Output of a DFT surrogate for possibly hypothetical materials (not simulated directly).

formula, symmetry, method, result
tetragonal ReTeOCl4, I-4, ML-r2SCAN+rVV10, electron band mass 11.1 m₀
triclinic Sr2LiMgNb3Au2O14, P-1, ML-r²SCAN, static εr 18.6
orthorhombic TmMnGe2, Cmcm, ML-r²SCAN, ρ(300 K) 81 μΩ·cm
rhombohedral Ba4TiO6, R-3c, ML-r2SCAN+rVV10, modulus of rigidity (G) 42.3 GPa
monoclinic Cu5PtO4, C2/c, ML-r²SCAN, estimated bandgap energy 0.14 eV
orthorhombic Sc2Ir3Si5, Ibam, ML-r²SCAN, ΔHf -0.93 eV per atom
monoclinic YSc3S6, P21/m, ML-r²SCAN, estimated bandgap energy 1.02 eV
cubic Ta7Co24Ge, Pm-3m, ML-r²SCAN, bulk elastic modulus 232 GPa